Machine-learning estimates, not calculations

R-3m Y₂C(10-14)/P6₃/mmc Tc(10-10) | ML-estimated r²SCAN+rVV10 | work of separation: 3 J/m2
Pnma TiB(101)/P4/mmm TaRu(101) | ML-estimated r²SCAN+rVV10 | work of separation: 4.81 J/m2
Pm-3m Ba₃SnO(111)/F-43m CuBr(111)A | ML-estimated r²SCAN+rVV10 (remark: this method failed a lab check: work of separation) | work of separation: 1.61 J/m2
I4₁/amd LuVO₄(110)/Pmc2₁ AlGaN₂(110) [wurtzite (10-10)] | ML-estimated r²SCAN+rVV10 | work of separation: 1.64 J/m2
P6₃/m Nb₃Se₄(10-10)/Pna2₁ MgGeN₂(100) | ML-estimated r²SCAN+rVV10 (remark: this method failed a lab check: work of separation) | work of separation: 1.84 J/m2
Mo(110) on NiSi(111) (MnP structure) | ML-estimated r²SCAN+rVV10 (remark: this method has passed no lab check, and failed one on pairs that react) | work of separation: 4.26 J/m2
Fm-3m ZrO₂(111)/4H SiC(0001)A | ML-estimated r²SCAN+rVV10 | work of separation: 3.08 J/m2
P6₃/mmc Pt₂Si₃(0001)/Pm-3m FeNi₃(100) | ML-estimated r²SCAN+rVV10 | work of separation: 3.7 J/m2
Fm-3m Al(111)/Cmc2₁ Ca₃Ti₂O₇(110) | ML-estimated r²SCAN+rVV10 (remark: this method failed a lab check: work of separation) | work of separation: 0.97 J/m2
R-3m PdCoO₂(01-15)/P-4m2 AlGaAs₂(100) [zincblende (110)] | ML-estimated r²SCAN+rVV10 (remark: this method failed a lab check: work of separation) | work of separation: 2.03 J/m2
Pbam Y₄C₅(100)/Pm-3m Fe₄N(100) | ML-estimated r²SCAN+rVV10 | work of separation: 2.28 J/m2
I4/mcm Fe₂B(101)/P4₂/mnm GeO₂(110) | ML-estimated r²SCAN+rVV10 (remark: this method failed a lab check: work of separation) | work of separation: 1.28 J/m2
Sr(001) on BaWO₄(001) | ML-estimated r²SCAN+rVV10 (remark: this method failed a lab check: a work of adhesion's change between two substrates) | work of separation: 0.79 J/m2
F-43m ZnS(110)/I-42m Cu₂ZnGeSe₄(001) | ML-estimated r²SCAN+rVV10 | work of separation: 0.45 J/m2
Pa-3 ZnSe₂(110)/P-3m1 TiS₂(0001) | ML-estimated r²SCAN+rVV10 | work of separation: 0.28 J/m2
Pm-3m ZrIr₃(110)/Fd-3m Si(110) | ML-estimated r²SCAN+rVV10 (remark: this method failed a lab check: work of separation) | work of separation: 5.29 J/m2
Pmc2₁ ScAlN₂(010) [wurtzite (10-10)]/I4₁/amd TbAsO₄(110) | ML-estimated r²SCAN+rVV10 | work of separation: 1.97 J/m2
Cr(110) on Ca-terminated CaZrO₃(010) | ML-estimated r²SCAN+rVV10 (remark: this method failed a lab check: a work of adhesion's change between two substrates) | work of separation: 1.3 J/m2
I4₁/amd MoB(001)/Im-3m Li(111) | ML-estimated r²SCAN+rVV10 | work of separation: 2.27 J/m2
Pnma Pt₂Ge₃(100)/I4₁/amd MoB(001) | ML-estimated r²SCAN+rVV10 | work of separation: 2.87 J/m2
P-4m2 InGaSb2(001) [zincblende (100)] on Pnnm CaCl2(100) | ML-estimated r²SCAN+rVV10 | work of separation: 0.23 J/m2
Pm-3m TbHg(110) on P-6m2 WC(11-20) | ML-estimated r²SCAN+rVV10 | work of separation: 3.39 J/m2
Ti(0001) on ThO₂(111) | ML-estimated r²SCAN+rVV10 (remark: this method failed a lab check: a work of adhesion's change between two substrates) | work of separation: 1.86 J/m2
Fm-3m NdTe(100) on Pnma NiSi(001) | ML-estimated r²SCAN+rVV10 | work of separation: 1.68 J/m2